Estimated by a model fitted to DFT

diamond cubic Si in Fd-3m, Li at an interstitial site as a nearest neighbour of the Te_Si substitutional defect
functional: ML-estimated HSE06
binding energy (positive if they attract) (Fermi level at the valence band's top): -0.74 eV

SiGe, ordered as zinc blende (the real alloy is random), substitutional Ni on the Si site as a nearest neighbour of an extra F atom between lattice sites
functional: estimated HSE06
fixed-charge binding energy (q = 0): 0.73 eV